Estimated by a model fitted to DFT

When the Nb_Hf-Zr_Hf complex in monoclinic HfO2 is calculated with ML-HSE06, the binding energy (positive if they attract) (Nb_Hf(0) + Zr_Hf(0) → Nb_Hf–Zr_Hf(0)) is 0 eV.